Surrogate-model predictions for materials that may not exist (not simulated directly):

formula  symmetry  system  method  remark  result
RbKC₂  Pnma, orthorhombic  (101)-oriented surface, from the bulk band edges  ML-DFT (r2SCAN)  -  VBM depth below vacuum 3.73 eV
amorphous Hf67Nb24Sc6Zr3 oxide  -  -  ML-r²SCAN+rVV10  a learned potential made the glass  energy of formation -3.51 eV per atom
Cs₁₂Mg₂Tl₈Pb₃F₃₀  Pm, monoclinic  -  ML-hybrid DFT (HSE06)  -  estimated E_gap 4.02 eV
film of RhGa on CdS (101̄0)  -  -  ML-r²SCAN with HSE06 band edges  this method failed a lab check  electron Schottky barrier 0.33 eV
NdVI₃  C2/m, monoclinic  -  ML-DFT (r2SCAN)  -  electronic part of the relative permittivity at the r²SCAN level 5.71
Cd₃SnS₅  P1, triclinic  -  ML-r²SCAN+rVV10  -  estimated E_gap 1.59 eV
La₂YC₆  C2/m, monoclinic  -  ML-DFT (PBEsol)  -  estimated E_gap 0.00 eV
TaOP  C2/m, monoclinic  P vacancy, at the allowed chemical potentials that minimize its formation energy  ML-r²SCAN with HSE06 band edges  further charges may be stable  formation energy ΔEf with the Fermi level at the center of the bandgap 1.36 eV